# Properties predicted by machine learning for known or invented materials

[an ML model of the study of adsorption in HSE06 (starting from r2SCAN's structures)] AuIrPtSiAs (space group #44), (001) face: HSE06 adsorption energy of HCOO = -0.77 eV
[ML-r²SCAN] interface between ZrC and O-terminated diamond(001): specific interfacial energy = -3.48 J/m²
[ML-r2SCAN+rVV10] melt-quenched amorphous AlGeSi (atomic ratio Al:Ge:Si = 37:41:22) (remark: a learned potential made the glass): Young modulus = 94 GPa
[ML-HSE06] amorphous Si53Sc39Ta8 oxynitride with 9% N (remark: a learned potential made the glass): estimated Eg (with band tails) = 4.70 eV
[ML-r²SCAN] Rb₂RaNb₂O₇ (space group #12): electron effective mass m* = 0.66 m0
[ML-r2SCAN+rVV10 with HSE06 band edges] ScPt(110) on In₂Ge₂O₇(010) (remark: this method failed a lab check): Schottky barrier height for electrons = 0.00 eV
[an ML model of a learned potential] melt-quenched amorphous GeSiSeS (atomic ratio Ge:Si:Se:S = 16:19:31:34): specific mass = 2.76 g/cm³
[ML-r2SCAN+rVV10] CuAlCdS4 (space group I-4) (remark: without LO-TO splitting): ω_max(Γ) = 439 cm⁻¹